# Properties predicted by machine learning for possibly hypothetical materials

With ML-r²SCAN+rVV10 with HSE06 band edges, we obtain for the cubic gallium antimonide (110)/trigonal calcium metaantimonate (101̄1) interface a VBM of GaSb relative to CaSb₂O₆ of 3.99 eV.
With ML-r²SCAN+rVV10 with HSE06 band edges, we obtain for R-3m Bi2Te2Se(0001) on Fm-3m MgO(100) a VBM of Bi₂Te₂Se relative to MgO of 1.15 eV.
With ML-r²SCAN+rVV10 with HSE06 band edges, we obtain for the benitoite-type BaTiSi₃O₉(0001)/cubic strontium titanate (100) interface a VBM of BaTiSi₃O₉ relative to SrTiO₃ of -0.43 eV.
Calculations on the rhombohedral thallium bismuth sulfide (0001)/tetragonal RuIn₃(101) interface, fit 4 with ML-r²SCAN+rVV10 with HSE06 band edges yield a VBM of TlBiS₂ relative to RuIn₃ of -0.46 eV.
With ML-r²SCAN+rVV10 with HSE06 band edges, we obtain for the tetragonal lithium cyanamide (101)/tetragonal germanium dioxide (110) interface a VBM of Li₂CN₂ relative to GeO₂ of 2.33 eV.
With ML-r²SCAN+rVV10 with HSE06 band edges, we obtain for the trigonal beryllium fluoride (101̄1)/rhombohedral RbTmS₂(101̄4) interface (remark: 4f levels left out) a VBM of BeF₂ relative to RbTmS₂ of -5.94 eV.
With ML-r²SCAN+rVV10 with HSE06 band edges, we obtain for the orthorhombic antimony trisulfide (100)/spinel zinc thioaluminate (100) interface a VBM of Sb₂S₃ relative to ZnAl₂S₄ of 0.91 eV.
With ML-r²SCAN+rVV10 with HSE06 band edges, we obtain for the orthorhombic La₃TaO₇(100)/cubic iron monosilicide (100) interface a VBM of La₃TaO₇ relative to FeSi of -2.04 eV.
Calculations on the cubic indium oxide (100)/rhombohedral NaErS₂(101̄4) interface with ML-r²SCAN+rVV10 with HSE06 band edges (remark: 4f levels left out) yield a VBM of In₂O₃ relative to NaErS₂ of -1.62 eV.
With ML-r²SCAN+rVV10 with HSE06 band edges, we obtain for the hexagonal gallium nitride (0001)A/cubic cesium bromide (100) interface a VBM of GaN relative to CsBr of 0.63 eV.
With ML-r²SCAN+rVV10 with HSE06 band edges, we obtain for Fm-3m RbBr(100) on Cmcm Sr3Sn2O7(100) a VBM of RbBr relative to Sr₃Sn₂O₇ of -0.86 eV.
Calculations on the tetragonal lead tetrafluoride (001)/perovskite yttrium scandate (001) interface with ML-r²SCAN+rVV10 with HSE06 band edges yield a VBM of PbF₄ relative to YScO₃ of -2.49 eV.